Values estimated by a neural network (not simulated directly).

- AlCo12La9Sr4Zn (space group P-6, no. 174): ML-r2SCAN meta-GGA plasma frequency 1.3 eV
- RbDyO2(10-14) on top of MgSe(100): ML-r2SCAN+rVV10 (remark: this method failed a lab check) work of separation 0.7 J/m²
- Ba0.5Pb0.5TiO3/SrHf0.25Sn0.75O3 heterojunction, (001) orientation, at the in-plane lattice constant of SrTiO3: an ML model of a dielectric-dependent hybrid + SOC (remark: this method failed a lab check) electron barrier from the first layer into the second 1.6 eV
- B2TiW (space group Aem2, no. 39): ML-r2SCAN, quasi-harmonic to first order mean linear thermal expansion at 300 K by r2SCAN 5 10⁻⁶/K
- amorphous W47Mo36Al17: ML-r2SCAN meta-GGA (remark: a learned potential made the glass) formation energy 0.3 eV/atom
- amorphous Fe62Si26Y12: ML-r2SCAN meta-GGA (remark: a learned potential made the glass; the modulus is about 15% above a fully relaxed glass's) Young's modulus 124 GPa
- Mg2Rh6TiYb3 (space group I4/mmm, no. 139), (213) slab: ML-r2SCAN meta-GGA surface energy 1.6 J/m²
- Y3Ti/SiO2: ML-r2SCAN meta-GGA (remark: a learned potential made the glass) unrelaxed work of separation 3.6 J/m²
- a-SiO2/a-HfO2 interface with Sr–Ce oxide interlayer (cation ratio 50:50): ML-r2SCAN meta-GGA (remark: a learned potential made the glass; this method failed a lab check; the HfO2 is largely crystalline) threshold shift -0.73 V
- Bi5SeY8 (space group C2, no. 5): ML-r2SCAN+rVV10 formation energy -1.1 eV per atom
- Si0.15625Ge0.75Sn0.09375/SiGe (Ge fraction 0.15625) heterojunction, (001) orientation, at the in-plane lattice constant of Si0.835Ge0.165: ML-HSE06 + SOC (remark: this method failed a lab check) electron barrier from the first layer into the second -0.2 eV
- CaMg7O24Si8 (space group P1, no. 1): ML-r2SCAN meta-GGA bulk modulus 112 GPa